Approximate values from a learned model.

formula; space group; system; functional; remark; result
glassy WO3–MgO (84 mol% WO3, 16 mol% MgO); -; -; ML-r2SCAN+rVV10; a learned potential made the glass; mean bond length 1.874 Å
CoP6H10SeSO16; P-1, No. 2; -; ML-r2SCAN+rVV10 shifted to the HSE06 gap; -; ideal solar conversion efficiency of a 0.5 micron thick PV cell without phonon-assisted absorption 0.0 %
RbZnSiSe2; Cmme, No. 67; -; ML-r2SCAN+rVV10; -; electron mass parallel to the c-axis 0.47 m_0
NbBiO4; Pc, No. 7; -; ML-r2SCANh; -; average volume per atom 13.6 Å^3/atom
Mg2SiO4; R-3, No. 148; (11-20) face; ML-r2SCAN meta-GGA; -; filled surface-state level above Ev 1.24 eV
ordered Cs0.5Na0.5ClO4; R-3m, No. 166; -; ML-r2SCAN meta-GGA; -; energy difference between the first and second conduction bands 1.11 eV
CaGaGe3; Cmmm; -; ML-r2SCAN meta-GGA; -; R at the reflectance dip 47.6 %
Tl6MnF8; Fm-3m, No. 225; -; ML-r2SCAN+U+rVV10 shifted to the HSE06 gap; -; ideal solar conversion efficiency of a 0.5 micron thick PV cell without phonon-assisted absorption 3.7 %
Tl3Y3HfTe8; R-3m, No. 166; -; ML-r2SCAN+rVV10; -; DFT+SOC formation energy -1.14 eV per atom
HgZn2S3; Cc, No. 9; -; ML-r2SCAN+rVV10 shifted to the HSE06 gap; -; 589 nm birefringence 0.043
La3Y2Al6Ni2; P63mc, No. 186; -; ML-r2SCAN meta-GGA; -; ε″ (interband, 1 eV) 39.4
ScTlSb3N7; P212121, No. 19; -; ML-r2SCAN meta-GGA; -; longitudinal piezoelectric d constant maximised over direction 3.1 pC/N